# Predictions of a model fitted to DFT for possibly hypothetical materials (not first-principles results)

Calculations on the Mg<sub>3</sub>Re–amorphous ZrO<sub>2</sub> interface with ML-r2SCAN meta-GGA (remark: a learned potential made the glass; this method failed a lab check) yield an effective work function of 3.52 eV.
With ML-r2SCAN meta-GGA, we obtain for the MoZr–amorphous HfSiO<sub>4</sub> interface, with 7 interfacial O atoms per nm² (remark: a learned potential made the glass; this method failed a lab check) an effective work function of 4.00 eV.